Estimated by a model fitted to DFT

barium sulfide (100) (Fm-3m)/strontium peroxide (001) (I4/mmm) interface; estimated r²SCAN+rVV10; work of separation 0.5 J m⁻²
dihafnium silicide (211) (I4/mcm)/yttrium disilicide (11-20) (P6/mmm) interface; estimated r²SCAN+rVV10; work of separation 2.6 J m⁻²
diplatinum silicide (100) (I4/mmm)/cadmium germanium arsenide (100) (I-42d) interface; estimated r²SCAN+rVV10 (remark: this method failed a lab check: work of separation); work of separation 1.8 J m⁻²
YAG(110) (Ia-3d)/rubidium telluride (110) (Fm-3m) interface; estimated r²SCAN+rVV10; work of separation 1.1 J m⁻²
Ti3B4(001) (Immm)/MnPd(110) (P4/mmm) interface; estimated r²SCAN+rVV10; work of separation 3.3 J m⁻²
ScPt(111) (Pm-3m)/LuPd(100) (Pm-3m) interface; estimated r²SCAN+rVV10; work of separation 3.4 J m⁻²
Cmcm BaCu4S3(011) on F-43m ZnSe(110); estimated r²SCAN+rVV10; work of separation 0.6 J m⁻²
yttrium tetraboride (100) (P4/mbm)/yttrium fluorosulfide (0001) (P63/mmc) interface; estimated r²SCAN+rVV10 (remark: this method failed a lab check: work of separation); work of separation 1.5 J m⁻²